Machine-learning estimates for materials that may not exist

(001) monoclinic Sr₃Mg₄Cd₃In₂₇Ga surface [Cm, no. 8] | ML-BEEF-vdW, on RPBE's structures | adsorption energy of H by BEEF-vdW: 0.2 eV
Y2O2(O2) [P3121], (10-10) surface | ML-RPBE | adsorption energy of CO by RPBE: -0.7 eV
(10-14) rhombohedral Rb₆TeO₆ surface [R-3, no. 148] | ML-RPBE | adsorption energy of H by RPBE: -0.7 eV
(100) cubic Y₁₂Co₆Sb surface [Im-3, no. 204] | an ML model of the study of adsorption in HSE06+D4 (starting from r2SCAN's structures) | adsorption energy of S by HSE06+D4: -3.9 eV
CaLaPdPt [Amm2], (100) surface | an ML model of the study of adsorption in HSE06+D4 (starting from r2SCAN+rVV10's structures) | adsorption energy of CO by HSE06+D4: -1.5 eV
(0001) rhombohedral YBi₂₆MnSe₁₈S₃ surface [R3, no. 146] | an ML model of the study of adsorption in HSE06+D4 (starting from r2SCAN's structures) | adsorption energy of H by HSE06+D4: 0.5 eV
Sr2Sc2K2O [I4/mmm], (001) surface | ML-RPBE | adsorption energy of N by RPBE: -0.9 eV
(301) tetragonal Ni₄Cu₅ surface [I4/mmm, no. 139] | ML-DFT (r2SCAN) | adsorption energy of H by r2SCAN: -0.6 eV
(112) tetragonal NbY₃ surface [I4/mmm, no. 139] | ML-RPBE | adsorption energy of H by RPBE: -1.0 eV
Cd4TeS3 [P-43m], (210) surface | an ML model of the study of adsorption in HSE06+D4 (starting from r2SCAN+rVV10's structures) | adsorption energy of CO by HSE06+D4: -0.4 eV
(100) tetragonal CaZnGa₃ surface [I4mm, no. 107] | ML-DFT (r2SCAN) | adsorption energy of O by r2SCAN: -1.3 eV
(112) tetragonal La₄Y₂₄GaN₂₃ surface [P4/nmm, no. 129] | an ML model of the study of adsorption in HSE06 (starting from r2SCAN's structures) | adsorption energy of H by HSE06: -1.1 eV